Surrogate-model predictions

theta-Al2O3, La_Al substitution beside substitutional iodine on the oxygen sublattice by ML-predicted HSE06 (remark: shallow levels aren't counted) => transition level above valence band (+3/+2) 0.45 eV